Machine-learning estimates, not calculations

Task: estimate the ML-DFT (r2SCAN) result for Heᵢ diffusion in Ga₂O₃ in C2/m, #12 (β-phase, net charge 0).
Answer: migration barrier 0.56 eV